Compound  Space group  Theory  Remark  Result
monoclinic Y3Cu2Au4  C2/m  ML-DFT (r2SCAN)  -  bulk modulus B0 97 GPa
rhombohedral CaAg2TiS4  R-3m  ML-DFT (r2SCAN)  -  ωp 0.45 eV
orthorhombic Tb4N2Te3  Pnna  ML-hybrid DFT (HSE06)  4f levels left out  estimated energy band gap 1.92 eV
InP/Al0.5625In0.4375As heterojunction, strained to In0.9375Ga0.0625P (001)  -  ML-HSE06 + SOC  this method failed a lab check  valence band offset of InP with respect to In0.4375Al0.5625As -0.15 eV